Estimated by a model fitted to DFT

According to ML-r2SCAN+rVV10, a cubic Co2MnGa (110)/cubic PtSn2 (110) stack has a work of separation of 2.43 J m⁻².

According to ML-r2SCAN+rVV10, P3121 Te(10-10) on P-3m1 SrMg2N2(10-11) has a work of separation of 0.6 J m⁻².

At the ML-r2SCAN+rVV10 level, Fm-3m Pt(111) on I4/mcm Mo2B(101) shows a work of separation of 5.07 J m⁻².

According to ML-r2SCAN+rVV10, a cubic V3Sb (100)/cubic NaF (100) stack (remark: this method failed a lab check: work of separation) has a work of separation of 0.65 J m⁻².

According to ML-r2SCAN+rVV10, a tetragonal Co2B (211)/CsCl-type HoHg (100) stack has a work of separation of 3.71 J m⁻².

According to ML-r2SCAN+rVV10, Fm-3m NdSe(100) on Cmcm ScGe(111) has a work of separation of 1.32 J m⁻².

According to ML-r2SCAN+rVV10, P-31m Ta2N(0001) on P6/mmm NbB2(10-11) has a work of separation of 5.21 J m⁻².

At the ML-r2SCAN+rVV10 level, a L12 NbRh3 (100)/orthorhombic LaRh (010) stack shows a work of separation of 2.88 J m⁻².

At the ML-r2SCAN+rVV10 level, a rhombohedral Bi (0001)/cubic InAs (111)A stack (remark: this method failed a lab check: work of separation) shows a work of separation of 0.45 J m⁻².

According to ML-r2SCAN+rVV10, a cubic TiPtSn (110)/chalcopyrite MgGeAs2 (100) stack has a work of separation of 1.68 J m⁻².

At the ML-r2SCAN+rVV10 level, P63/mmc Sr(10-11) on P4/mmm NbRu(110) shows a work of separation of 2.08 J m⁻².

According to ML-r2SCAN+rVV10, a cubic HfC (100)/cubic HfW2 (100) stack has a work of separation of 3.77 J m⁻².